Machine-learning estimates, not calculations

zinc-blende ZnS [F-43m], substitutional Zr on the Zn site paired with substitutional Hf on the Zn site at nearest-neighbour distance | estimated HSE06 (remark: shallow levels aren't counted) | +1/0 charge-state transition energy above the VBM 2.57 eV
monoclinic HfO2 [P21/c], P on O's site next to interstitial Li | ML-estimated HSE06 (remark: shallow levels aren't counted) | ε(+4/+2) above the valence band maximum 2.19 eV
β-Si3N4, first-neighbour pair formed by the Se-on-N substitution and the H interstitial | ML-HSE06 (remark: shallow levels aren't counted) | E(+2/0) − E_VBM 2.34 eV
α-Al2O3, interstitial Cr immediately neighbouring an interstitial C atom | ML-HSE06 (remark: shallow levels aren't counted) | energy of the +2/+1 transition above the valence band top 3.53 eV
wurtzite AlN, nearest-neighbour configuration of substitutional Si on the N site and the Sc_Al substitutional defect | ML-HSE06 (remark: shallow levels aren't counted) | thermodynamic +5/+4 level above the valence band 0.03 eV
alpha-quartz SiO2, V_Si-F_i pair | ML-predicted HSE06 (remark: shallow levels aren't counted) | transition level above valence band (-3/-5) 6.27 eV
hexagonal La2O3, arsenic replacing a lanthanum atom next to a zinc atom occupying a lanthanum site | ML-predicted HSE06 (remark: shallow levels aren't counted) | transition level above valence band (+1/-1) 2.72 eV
rutile TiO2, substitutional Cl on the O site as a nearest neighbour of Ge at a site normally held by Ti | estimated HSE06 (remark: shallow levels aren't counted) | thermodynamic +3/+1 level above the valence band 0.41 eV
2H-MoS2, substitutional F on the S site with Ga occupying one S site as its nearest neighbour | ML-estimated HSE06 (remark: shallow levels aren't counted) | thermodynamic charge transition level (+1/0) from the valence band 0.25 eV
zinc-blende InP [F-43m], scandium on the indium site beside iron on the indium site | ML-HSE06 (remark: shallow levels aren't counted) | 0/-1 ionization level above the VBM 0.73 eV
wurtzite GaN, first-neighbour pair formed by the N monovacancy and Nb substituting for Ga | ML-predicted HSE06 (remark: shallow levels aren't counted) | ε(+2/+1) above the valence band maximum 1.63 eV
HfZrO4 [Pc], P occupying one Zr site directly beside Sc on the Zr sublattice, an ordered alloy | surrogate HSE06 (remark: shallow levels aren't counted) | +2/+1 thermodynamic level (from VBM) 0.42 eV
zinc-blende GaAs, Ga_As substitution paired with a Cl atom at an interstitial site | ML-HSE06 (remark: shallow levels aren't counted) | ε(0/-1) − E_V 0.5 eV
bulk 2H-WSe2, substitutional magnesium on the tungsten sublattice paired with interstitial oxygen | ML-predicted HSE06 (remark: shallow levels aren't counted) | transition level above valence band (-2/-3) 1.24 eV
beta-Ga2O3 [C2/m], nearest-neighbour pair of Ti on the Ga sublattice and substitutional Ag on the Ga site | ML-predicted HSE06 (remark: shallow levels aren't counted) | ε(+2/+1) referenced to the valence band edge 0.27 eV
monoclinic ZrO2, complex of F at an O site and a Be interstitial | ML-estimated HSE06 (remark: shallow levels aren't counted) | ε(+1/-1) − E_V 4.84 eV
fluorite CaF2, carbon at a fluorine site next to a hydrogen interstitial | surrogate HSE06 (remark: shallow levels aren't counted) | +4/+2 level relative to the VBM 3.7 eV
rock-salt MgO, Hf_Mg-Sn_Mg complex | ML-estimated HSE06 (remark: shallow levels aren't counted) | E(+2/+1) − E_VBM 5.09 eV
rhombohedral LaAlO3 [R-3c], Hf_La-Zn_La pair | surrogate HSE06 (remark: shallow levels aren't counted) | ε(-2/-3) − E_V 5.22 eV
zinc-blende GaP, S_P substitution paired with zirconium replacing a gallium atom | ML-predicted HSE06 (remark: shallow levels aren't counted) | position of the +2/+1 level above the VBM 1.2 eV
zinc-blende GaSb [F-43m], Ga_Sb substitution paired with La at a Ga site | ML-predicted HSE06 (remark: shallow levels aren't counted) | position of the 0/-1 level above the VBM 0.24 eV
rutile GeO2 [P42/mnm], phosphorus at a germanium site beside an indium atom occupying a germanium site | ML-estimated HSE06 (remark: shallow levels aren't counted) | transition level for +1/0 relative to the VBM 0.13 eV
4H-SiC, nearest-neighbour pair of one Si atom in an interstitial position and Ga occupying one Si site | surrogate HSE06 (remark: shallow levels aren't counted) | 0/-1 thermodynamic level (from VBM) 2.72 eV
bixbyite Y2O3, C_O-F_O pair | surrogate HSE06 (remark: shallow levels aren't counted) | +5/+3 level relative to the VBM 2.43 eV
tetragonal rutile SnO2, nearest-neighbour configuration of a single C atom replacing O and Zn occupying one Sn site | estimated HSE06 (remark: shallow levels aren't counted) | position of the +2/0 level above the VBM 2.48 eV
zinc-blende ZnTe, nearest-neighbor pair of a Zn atom at an interstitial site and substitutional Ti on the Zn sublattice | ML-HSE06 (remark: shallow levels aren't counted) | +2/+1 thermodynamic level (from VBM) 1.33 eV
zinc-blende SiGe, substitutional F on the Ge site and the Fe_i defect side by side, an ordered alloy | ML-HSE06 (remark: shallow levels aren't counted) | transition level for +1/0 relative to the VBM 0.58 eV
cubic Sc2O3, aluminum on the scandium site paired with a Cu_Sc substitution | surrogate HSE06 (remark: shallow levels aren't counted) | transition level for -1/-2 relative to the VBM 3.03 eV
diamond, nearest-neighbour pair of P on the C sublattice and an interstitial N atom | surrogate HSE06 (remark: shallow levels aren't counted) | energy of the +2/+1 transition above the valence band top 0.3 eV
wurtzite ZnO, Cl_O substitutional defect immediately neighbouring Mo on the Zn sublattice | estimated HSE06 (remark: shallow levels aren't counted) | transition level above valence band (+2/+1) 2.2 eV
zircon-type HfSiO4, complex of a single Br atom replacing O and Ga on the O sublattice at nearest-neighbour separation | surrogate HSE06 (remark: shallow levels aren't counted) | E(+6/+4) − E_VBM 1.35 eV
Si2N2O [Cmc21], Te substituting for O as a nearest neighbour of Ga occupying one O site | ML-predicted HSE06 (remark: shallow levels aren't counted) | position of the 0/-1 level above the VBM 3.27 eV